All results below come from a machine-learned surrogate that estimates what the named method would give; none is a calculation or measurement. Some random noise has been added.

Based on estimated r2SCAN meta-GGA, the segregation energy (final minus initial energy as the dopant leaves the semiconductor interior for the best interface site) for Be substituting for Ge located at the Ge (110)/NbGe₂ boundary (remark: an idealized interface) is estimated at -0.5 eV.
As for a Hf–Ni defect pair (Hfᵢ–Niᵢ) in silicon, the binding energy E_b (neutral pair from neutral constituents, positive if bound) with estimated HSE06 hybrid DFT comes out at 1.2 eV.
The value we adopt for the estimated r2SCAN+rVV10 work of separation after relaxation of the Ga (010)/ζ-Fe2N-structured W₂C (111) interface after the addition of a sheet density of 1.3e15 O atoms per cm² (remark: this method has passed no lab check, and failed one on pairs that react) is 1.4 J m-2.
Checked the estimated r2SCAN+rVV10 relaxed work of separation (impurity left on the energetically preferred surface) for an overlayer of Tl (0001) on Ti-terminated 211 MAX-structured Ti₂AlN (0001) with Mg at an areal density of 12.1 nm^-2 at the buried interface (remark: this method has passed no lab check, and failed one on pairs that react) and got 1.4 J m-2.
The relaxed separation work (lower of the values for leaving the impurity on the film or on the substrate) obtained with estimated r2SCAN meta-GGA for the Sn (100)/fluorite-structured CeO₂ (111) junction incorporating a sheet density of 8.7e14 B atoms per cm² (remark: not checked against measurements) is about 0.5 J m-2.
For the binding energy E<sub>b</sub> for neutral defects (energy released on pairing) of substitutional Mo neighboring substitutional Ba in diamond cubic silicon (Fd-3m, no. 227), estimated HSE06 hybrid DFT yields 2.6 eV.
According to estimated r2SCAN meta-GGA, the segregation energy per dopant atom for Sb occupying one Ge site at the Bi (arsenic type)/Ge (111) interface (remark: an idealized interface) equals about -1.27 eV.
Here the binding energy (positive if they attract) (between neutral defects) for interstitial Al next to interstitial Ni in h-BN (P63/mmc) is given by estimated HSE06 hybrid DFT as 2.8 eV.
Evaluating the E_bind (neutral defects, > 0 is attractive) for the (H_{O}–Ag_{i}) defect complex in wurtzite zinc(II) oxide with estimated HSE06 hybrid DFT gives 2.1 eV.
Within estimated r2SCAN meta-GGA, the segregation energy (best interface site versus semiconductor bulk, negative values favour pile-up) for an interstitial Mn atom at the junction of Er and Si (110) (remark: an idealized interface) comes to -2.57 eV.
The estimated HSE06 hybrid DFT result for the association energy (positive means attraction) for neutral defects of the Ti–Co complex (Ti$_\text{C}$–Co$_\text{i}$) in cubic diamond (carbon) is 3.18 eV.
Note that the estimated r2SCAN meta-GGA segregation energy for a single C atom replacing Si at the Si (110) face beneath a layer of V₃Si (A15) (remark: an idealized interface) is -0.22 eV.
